Machine-learning estimates, not calculations

zinc-blende GaAs (F-43m), C atom occupying a Ga site next to a Se atom occupying an As site; surrogate HSE06 (remark: shallow levels aren't counted); (+2/0) level measured from the valence band maximum 0.57 eV
3C-SiC, Cl_C-Sb_C complex; ML-predicted HSE06 (remark: shallow levels aren't counted); transition level above valence band (+4/+3) 0.92 eV
bixbyite In2O3 (Ia-3), P on the O site beside B in place of one In atom; ML-predicted HSE06 (remark: shallow levels aren't counted); transition level above valence band (+1/-1) 2.39 eV
C-type Y2O3, extra N atom between lattice sites in the first coordination shell of Sc occupying one Y site; ML-predicted HSE06; E_B (neutral) 0.34 eV
cubic ZnS, S vacancy next to substitutional Fe on the Zn site; surrogate HSE06 (remark: shallow levels aren't counted); position of the -1/-2 level above the VBM 3.11 eV
monoclinic ZrO2, substitutional Mn on the Zr sublattice diffusing with a Zr vacancy carrying total charge -1; ML-predicted r2SCAN; activation energy for migration 2.81 eV
bulk hexagonal BN, Fe_B substitutional defect with Al occupying one B site as its nearest neighbour; ML-predicted HSE06 (remark: shallow levels aren't counted); depth of the 0/-1 level below the CBM 2.37 eV
monoclinic HfO2, complex of one Nb atom in place of a host Hf atom and the W_Hf substitutional defect at nearest-neighbour separation; estimated HSE06; association energy for Nb_Hf(-1) + W_Hf(-1) → Nb_Hf–W_Hf(-2) -0.12 eV
α-quartz SiO2, Se-on-O substitution and a single F atom replacing O side by side; ML-predicted HSE06; binding energy associated with F_O(+1) + Se_O(+1) → F_O–Se_O(+2) -0.42 eV
α-Al2O3, B_Al-Fe_Al pair; ML-estimated HSE06 (remark: shallow levels aren't counted); transition level below conduction band (-1/-2) 0.88 eV
GeO2 (P3121), C_i^+4, α-quartz; ML-HSE06; rate-limiting migration barrier 1.31 eV
InGaZnO4 (P2/m), Mn on the Zn sublattice and an extra H atom between lattice sites side by side, an ordered alloy; surrogate HSE06; fixed-charge binding energy (q = +2) -0.24 eV
Si, substitutional Ta on the Si sublattice diffusing with a Si vacancy in the 0 charge state, diamond-cubic; surrogate r2SCAN; activation energy for migration 2.2 eV
wurtzite AlN, Cl on N's site next to interstitial Al; surrogate HSE06 (remark: shallow levels aren't counted); energy of the +1/0 transition above the valence band top 5.17 eV
rutile SnO2, 1NN complex of a single Ca atom replacing Sn with the Sb_Sn substitutional defect; estimated HSE06 (remark: shallow levels aren't counted); +1/0 charge-state transition energy above the VBM 0.49 eV
wurtzite GaN, Cd-on-Ga substitution directly beside the Nb-on-Ga substitution; surrogate HSE06; binding energy (positive if they attract) (between neutral defects) 2.92 eV
TiO2, interstitial Co carrying total charge +1, anatase; ML-r2SCAN; rate-limiting migration barrier 0.88 eV
Ga2O3 (C2/m), Li on the Ga site paired with a Ga vacancy carrying total charge -5, β-phase; surrogate HSE06; migration barrier 1.7 eV
2H-MoS2 (P63/mmc), F on S's site next to Te on S's site; surrogate HSE06; binding energy evaluated at mid-gap 0.25 eV
orthorhombic Si2N2O, nearest-neighbour configuration of an extra K atom between lattice sites and a single Cl atom replacing O; ML-HSE06 (remark: shallow levels aren't counted); transition level below conduction band (+2/0) 3.05 eV
HfSiO4 (I41/amd), +5 state of diffusing Nb interstitials, zircon-type; surrogate r2SCAN; energy barrier for diffusion (excluding formation) 1.19 eV
cubic diamond (C), B on C's site next to interstitial Cu; ML-HSE06; binding energy (Fermi level at the conduction band's bottom) -0.39 eV
HfZrO4 (Pc), B_Zr-Y_Hf complex, an ordered alloy; ML-predicted HSE06 (remark: shallow levels aren't counted); thermodynamic charge transition level (+1/0) from the valence band 0.68 eV